ML-r2SCAN meta-GGA gives VZn4Ni8Mg8 (Pm) a bulk modulus K of 97 GPa. ML-HSE06 with spin-orbit coupling gives Cr2RuS5 (Cc) an estimated E_gap of 0.71 eV. ML-r2SCAN meta-GGA predicts that K2ZnP2O7 (P4_2/mnm) (T/K = 300) has a lattice contribution to thermal conductivity in the isotopically pure limit of 1.38 W/(m K). ML-r2SCAN meta-GGA gives Dy12Y3ScS24 (P2_1) an ε(0) of 17.7. an ML model of a dielectric-dependent hybrid+SOC predicts that the β-Al0.25In0.5Ga1.25O3/β-(Al0.375Ga0.625)2O3 heterojunction, strained to β-AlIn0.25Ga0.75O3 (001) (remark: this method failed a lab check) has a barrier height for holes going from β-Al0.25In0.5Ga1.25O3 to β-Al0.75Ga1.25O3 of 0.26 eV. ML-r2SCAN meta-GGA predicts that Co2Ir3Zn3 (P-6m2) has a shear elastic modulus of 79 GPa. ML-GGA-PBEsol predicts that V3MnN4 (P-6m2) has a ρ(300 K) of 20.0 μΩ-cm. ML-r2SCAN meta-GGA gives Pb2ZnZr2O7 (P-42_1m) an ε(0) of 48.9.